Estimates for ideal, clean interfaces

{"compound": "PtSi(011)/NbGa3(101)", "method": "ML-r²SCAN+rVV10", "work of separation per unit area [J/m²]": 2.5}
{"compound": "Ru7B3(0001)/Cu2SnTe3(101)", "method": "ML-r²SCAN+rVV10", "work of separation per unit area [J/m²]": 2.9}
{"compound": "Si(100)/Cu3TaS4(100)", "method": "ML-r²SCAN+rVV10", "work of separation per unit area [J/m²]": 0.8}
{"compound": "LaMg3(111)/NiSi2(111)", "method": "ML-r²SCAN+rVV10", "work of separation per unit area [J/m²]": 2.5}
{"compound": "Ca(100)/LaOCl(001)", "method": "ML-r²SCAN+rVV10", "remark": "this method failed a lab check: work of separation", "work of separation per unit area [J/m²]": 0.5}
{"compound": "YOF(0001)/NaLuS2(0001)", "method": "ML-r²SCAN+rVV10", "work of separation per unit area [J/m²]": 0.4}
{"compound": "Be(0001) on NaTaO3(120) (orthorhombic perovskite structure)", "method": "ML-r²SCAN+rVV10", "remark": "this method failed a lab check: a work of adhesion's change between two substrates", "interface separation energy [J/m²]": 0.7}
{"compound": "LaSb(100)/ZrSi2(010)", "method": "ML-r²SCAN+rVV10", "work of separation per unit area [J/m²]": 1.6}
{"compound": "monoclinic MoO2(10-1)/WTe2(001)", "method": "ML-r²SCAN+rVV10", "work of separation per unit area [J/m²]": 0.3}
{"compound": "Mn2Au(001)/K2PdCl6(100)", "method": "ML-r²SCAN+rVV10", "remark": "this method failed a lab check: work of separation", "work of separation per unit area [J/m²]": 1.8}
{"compound": "NbTe4(111)/Ir3Si(101)", "method": "ML-r²SCAN+rVV10", "work of separation per unit area [J/m²]": 2.2}
{"compound": "PrH2(110)/MgBr2(0001)", "method": "ML-r²SCAN+rVV10", "remark": "this method failed a lab check: work of separation", "work of separation per unit area [J/m²]": 0.3}
{"compound": "Ra(110)/TiRu(100)", "method": "ML-r²SCAN+rVV10", "work of separation per unit area [J/m²]": 2}
{"compound": "Hf(0001) on Ta2O5(100) (B-type pentoxide structure)", "method": "ML-r²SCAN+rVV10", "remark": "this method failed a lab check: a work of adhesion's change between two substrates", "interface separation energy [J/m²]": 2.9}
{"compound": "Ti3Se4(10-10)/FePt(100)", "method": "ML-r²SCAN+rVV10", "work of separation per unit area [J/m²]": 2.8}
{"compound": "V2B3(010)/OsSb2(101)", "method": "ML-r²SCAN+rVV10", "remark": "this method failed a lab check: work of separation", "work of separation per unit area [J/m²]": 3.6}
{"compound": "Ni2Ge(001)/BeS(100)", "method": "ML-r²SCAN+rVV10", "remark": "this method failed a lab check: work of separation", "work of separation per unit area [J/m²]": 1.8}
{"compound": "YCu5(11-21)/HfB2(10-11)", "method": "ML-r²SCAN+rVV10", "work of separation per unit area [J/m²]": 3.4}
{"compound": "P6/mmm SrAg5(0001) on Cmc21 Zn2PN3(100)", "method": "ML-r²SCAN+rVV10", "remark": "this method failed a lab check: work of separation", "work of separation per unit area [J/m²]": 1.2}
{"compound": "Fd-3m ZrMo2(110) on Pm-3m ZrRh3(100)", "method": "ML-r²SCAN+rVV10", "work of separation per unit area [J/m²]": 5.3}
{"compound": "Zr5Te6(10-10)/Co2FeSi(111)", "method": "ML-r²SCAN+rVV10", "work of separation per unit area [J/m²]": 2.9}
{"compound": "Na3OCl(110)/B6P(10-11)", "method": "ML-r²SCAN+rVV10", "work of separation per unit area [J/m²]": 1.6}
{"compound": "ZnSnSb2(110)/InGaSb2(100) [zincblende (110)]", "method": "ML-r²SCAN+rVV10", "work of separation per unit area [J/m²]": 1.3}
{"compound": "Rh(110)/HfMo2(100)", "method": "ML-r²SCAN+rVV10", "work of separation per unit area [J/m²]": 6.2}